{"compound": "Ti5ZnAs3", "space_group": "P63/mcm", "method": "ML-r²SCAN", "mean linear CTE at room temperature [ppm/K]": 10.2}
{"compound": "CaNi2O2", "space_group": "P-3m1", "method": "ML-r²SCAN", "E_form [eV/atom]": -1.48}
{"compound": "yttrium carbodiimide (Y2(CN2)3)", "space_group": "C2/m", "system": "(110)-oriented surface, from the bulk band edges", "method": "ML-HSE06", "ionization potential [eV]": 6.53}
{"compound": "ScRe2Mo2W3", "space_group": "Fmmm", "method": "ML-r²SCAN", "incompressibility [GPa]": 269}
{"compound": "NaCl-type NdS(100) on hexagonal Nb5N6(10-10)", "method": "ML-r2SCAN+rVV10", "remark": "this method failed a lab check", "separation work [J/m^2]": 2.31}
{"compound": "Ga3Al3O8", "space_group": "P-1", "method": "ML-r²SCAN", "incompressibility [GPa]": 124}
{"compound": "Sr4SiS2", "space_group": "I-42d", "system": "neutral v(S) defect, S-rich conditions", "method": "ML-r²SCAN", "ΔEf [eV]": 5.09}
{"compound": "CuZn(110) on TaC(001) (rock salt structure)", "method": "ML-r2SCAN+rVV10", "remark": "this method failed a lab check", "ideal work of separation (W_sep) [J/m^2]": 2.03}